Estimated by a model fitted to DFT

ML-predicted r2SCAN+rVV10 predicts that CaPtF₆ (011̄2) (R3̄) on top of TiO₂ (101) (I4₁/amd) has an ideal work of separation of 0.6 J m-2. ML-predicted r2SCAN+rVV10 predicts that Hf₃AlN (021) (Cmcm) on top of TiSb₂ (101) (I4/mcm) has an ideal work of separation of 2.8 J m-2. ML-predicted r2SCAN+rVV10 predicts that the Ni (001)/Mg-terminated MgB₂ (0001) (aluminium diboride type) interface (remark: this method has passed no lab check, and failed one on pairs that react) has an ideal work of separation of 3.5 J m-2. ML-predicted r2SCAN+rVV10 gives LaOCl (001) (P4/nmm) on top of CdS (110) (F4̄3m) an ideal work of separation of 0.4 J m-2. ML-predicted r2SCAN+rVV10 gives Fm-3m LaN(100) on Ia-3 In2O3(100) an ideal work of separation of 2.1 J m-2. ML-predicted r2SCAN+rVV10 predicts that Fd-3m ScNi2(100) on Fd-3m SrPd2(100) has an ideal work of separation of 2.9 J m-2. ML-predicted r2SCAN+rVV10 predicts that LaCuO₃ (011̄2) (R3̄c) on top of Hf₃Te₂ (001) (I4/mmm) has an ideal work of separation of 0.8 J m-2. ML-predicted r2SCAN+rVV10 predicts that Pmmn RuB2(110) on Pm-3m Ca3BiN(110) (remark: this method failed a lab check: work of separation) has an ideal work of separation of 1.4 J m-2. ML-predicted r2SCAN+rVV10 predicts that Hf₅Si₃ (101̄0) (P6₃/mcm) on top of YNiSb (110) (F4̄3m) (remark: this method failed a lab check: work of separation) has an ideal work of separation of 2.9 J m-2. ML-predicted r2SCAN+rVV10 gives MnPt (110) (P4/mmm) on top of Zr₅Te₆ (101̄0) (P3̄m1) an ideal work of separation of 2 J m-2. ML-predicted r2SCAN+rVV10 predicts that V₃B₂ (201) (P4/mbm) on top of HoTl (100) (Pm3̄m) has an ideal work of separation of 3.4 J m-2. ML-predicted r2SCAN+rVV10 gives BaTiO₃ (100) (Amm2) on top of Sb₂S₃ (101) (Pnma) an ideal work of separation of 0.6 J m-2.